Estimated by a model fitted to DFT

surrogate HSE06 predicts that I on the O sublattice and substitutional Sc on the Hf site side by side in monoclinic HfO2 (P21/c) (remark: shallow levels aren't counted) has a transition level below conduction band (0/-2) of 0.4 eV.
ML-HSE06 gives the Bi_C-C_Si complex in 4H-SiC (remark: shallow levels aren't counted) a E_C − ε(+2/+1) of 2.72 eV.
ML-predicted HSE06 gives a nearest-neighbor pair of an Au_Si substitution and Ag substituting for Si in diamond cubic Si (Fd-3m) (remark: shallow levels aren't counted) an energy of the 0/-1 transition below the conduction band bottom of 0.45 eV.